Estimated by a model fitted to DFT

When the B(C)–Niᵢ center in 4H-silicon carbide is calculated with ML-HSE06, the pairing energy for EF at the CBM (energy released on pairing) is 0.34 eV.
When the Be(Zn)–Niᵢ center in cubic zinc sulfide is calculated with estimated HSE06, the pairing energy for EF at midgap (energy released on pairing) is 0.28 eV.
When the Cu(Ga)–Mg(Ga) center in ZB gallium arsenide is calculated with surrogate HSE06, the pairing energy for (Cu(Ga)-Mg(Ga))¹⁻ from Cu(Ga)⁰ + Mg(Ga)¹⁻ (energy released on pairing) is 0.07 eV.
We ran ML-HSE06 on the Li(Ga)–Y(Ga) center in hexagonal gallium nitride and found that its pairing energy for EF at the VBM (energy released on pairing) is 0.41 eV.
We ran ML-HSE06 on Ag on Ga's site next to N on P's site in zinc-blende GaP (F-43m) and found that its pairing energy for (Ag(Ga)-N(P))⁰ from Ag(Ga)⁰ + N(P)⁰ (energy released on pairing) is 0.49 eV.
We ran ML-estimated HSE06 on the Ga(Mo)–Feᵢ center in 2H-molybdenum disulfide and found that its pairing energy for neutral pair from neutral constituents (energy released on pairing) is 2.89 eV.
When Ta on Hf's site next to interstitial Cu in monoclinic HfO2 (P21/c) is calculated with surrogate HSE06, the pairing energy for (Ta(Hf)-Cuᵢ)¹⁻ from Ta(Hf)⁰ + Cuᵢ¹⁻ (energy released on pairing) is 0.52 eV.
We ran estimated HSE06 on the Cl(O)–Fᵢ center in beta-gallium oxide (C2/m, no. 12) and found that its pairing energy for (Cl(O)-Fᵢ)⁰ from Cl(O)¹⁺ + Fᵢ¹⁻ (energy released on pairing) is 0.88 eV.
When Ba on Zr's site next to C on Hf's site in HfZrO4 (Pc) (an ordered alloy) is calculated with surrogate HSE06, the pairing energy for EF at the CBM (energy released on pairing) is -0.07 eV.
We ran estimated HSE06 on Ti on Al's site next to interstitial Cu in alpha-Al2O3 (R-3c) and found that its pairing energy for (Ti(Al)-Cuᵢ)⁴⁺ from Ti(Al)¹⁺ + Cuᵢ³⁺ (energy released on pairing) is -1.2 eV.
When the Si(C)–Sn(C) center in diamond (carbon) is calculated with ML-predicted HSE06, the pairing energy for neutral pair from neutral constituents (energy released on pairing) is -3.18 eV.
When the Hf(Sn)–Nb(Sn) center in rutile tin dioxide (P4₂/mnm, no. 136) is calculated with ML-predicted HSE06, the pairing energy for EF at midgap (energy released on pairing) is 0.16 eV.
When the Mn(Ge)–Sc(Ge) center in alpha-quartz germanium dioxide is calculated with ML-estimated HSE06, the pairing energy for (Mn(Ge)-Sc(Ge))²⁺ from Mn(Ge)¹⁺ + Sc(Ge)¹⁺ (energy released on pairing) is 0.13 eV.
When the Mn(Zn)–Zr(Zn) center in wurtzite zinc oxide (P6₃mc, no. 186) is calculated with ML-predicted HSE06, the pairing energy for (Mn(Zn)-Zr(Zn))²⁺ from Mn(Zn)⁰ + Zr(Zn)²⁺ (energy released on pairing) is 0.2 eV.
When the Sc(Ca)–Kᵢ center in cubic calcium fluoride (Fm3̄m, no. 225) is calculated with surrogate HSE06, the pairing energy for (Sc(Ca)-Kᵢ)¹⁺ from Sc(Ca)⁰ + Kᵢ¹⁺ (energy released on pairing) is 0.37 eV.
We ran ML-HSE06 on the C(La)–Kᵢ center in hexagonal lanthanum oxide and found that its pairing energy for (C(La)-Kᵢ)⁴⁻ from C(La)⁵⁻ + Kᵢ¹⁺ (energy released on pairing) is 1.79 eV.
When a vacancy of O next to interstitial Ni in Si2N2O (Cmc21) is calculated with estimated HSE06, the pairing energy for (Va(O)-Niᵢ)²⁻ from Va(O)¹⁻ + Niᵢ¹⁻ (energy released on pairing) is 1.94 eV.
When O on Sc's site next to interstitial K in cubic Sc2O3 (Ia-3) is calculated with ML-HSE06, the pairing energy for (O(Sc)-Kᵢ)³⁺ from O(Sc)²⁺ + Kᵢ¹⁺ (energy released on pairing) is 0.46 eV.
We ran surrogate HSE06 on the Hf(Mg)–P(Mg) center in periclase (magnesium oxide) and found that its pairing energy for (Hf(Mg)-P(Mg))⁵⁺ from Hf(Mg)²⁺ + P(Mg)³⁺ (energy released on pairing) is -1.82 eV.
We ran surrogate HSE06 on the C(O)–Fe(Ti) center in rutile (titanium dioxide) and found that its pairing energy for EF at midgap (energy released on pairing) is 0.78 eV.
When the S(O)–Niᵢ center in hafnon (hafnium silicate) is calculated with estimated HSE06, the pairing energy for (S(O)-Niᵢ)³⁺ from S(O)¹⁺ + Niᵢ²⁺ (energy released on pairing) is 0.45 eV.
We ran ML-HSE06 on Sb on W's site next to Zr on W's site in 2H-WS2 (P63/mmc) and found that its pairing energy for (Sb(W)-Zr(W))²⁻ from Sb(W)¹⁻ + Zr(W)¹⁻ (energy released on pairing) is -0.41 eV.
We ran surrogate HSE06 on the Ta(Si)–Fᵢ center in diamond cubic silicon (Fd3̄m, no. 227) and found that its pairing energy for (Ta(Si)-Fᵢ)²⁺ from Ta(Si)¹⁺ + Fᵢ¹⁺ (energy released on pairing) is 0.1 eV.
When the La(Zn)–Va(Te) center in zinc-blende ZnTe is calculated with ML-HSE06, the pairing energy for (La(Zn)-Va(Te))³⁺ from La(Zn)¹⁺ + Va(Te)²⁺ (energy released on pairing) is -0.23 eV.